# Machine-learning estimates for known or invented materials

With an ML model of a dielectric-dependent hybrid with spin–orbit coupling, we obtain for the PbHf0.25Sn0.75O3/LaScO3 interface, coherently strained to (001)-oriented BaSnO3 (remark: this method failed a lab check) an electron barrier from the first layer into the second of 2.03 eV.

Calculations on the KNbO3/LaLuO3 interface, coherently strained to (001)-oriented PrScO3 with an ML model of a dielectric-dependent hybrid with spin–orbit coupling (remark: this method failed a lab check) yield an electron barrier from the first layer into the second of 3.95 eV.